# Approximate values from a learned model

ML-r²SCAN predicts that Br in Al at 750 K has a free energy of segregation to grain boundaries of -1.61 eV.
ML-r²SCAN gives B-doped Ni at 800 K a free energy of segregation to grain boundaries of -1.59 eV.
ML-r²SCAN gives Sn in Ru at 400 K a free energy of segregation to grain boundaries of -0.71 eV.
ML-r²SCAN predicts that Cd-doped W at 900 K has a free energy of segregation to grain boundaries of -1.41 eV.
ML-r²SCAN gives La in Ru at 650 K a free energy of segregation to grain boundaries of -1.60 eV.
ML-r²SCAN gives Cr in Ni at 400 K a free energy of segregation to grain boundaries of -0.20 eV.
ML-r²SCAN predicts that Hg-doped Al at 700 K has a free energy of segregation to grain boundaries of -0.42 eV.
ML-r²SCAN predicts that Be-doped W at 400 K has a free energy of segregation to grain boundaries of -1.83 eV.
ML-r²SCAN gives Be-doped Cu at 700 K a free energy of segregation to grain boundaries of -0.40 eV.
ML-r²SCAN gives Zr in Ag at 850 K a free energy of segregation to grain boundaries of -0.13 eV.
ML-r²SCAN predicts that O-doped Rh at 750 K has a free energy of segregation to grain boundaries of -1.14 eV.
ML-r²SCAN predicts that Cd-doped Rh at 550 K has a free energy of segregation to grain boundaries of -0.60 eV.
ML-r²SCAN predicts that La-doped Ta at 450 K has a free energy of segregation to grain boundaries of -1.36 eV.
ML-r²SCAN gives Y-doped Pt at 650 K a free energy of segregation to grain boundaries of -0.71 eV.
ML-r²SCAN predicts that Os in Pd at 650 K has a free energy of segregation to grain boundaries of -0.19 eV.
ML-r²SCAN predicts that P in Rh at 450 K has a free energy of segregation to grain boundaries of -1.51 eV.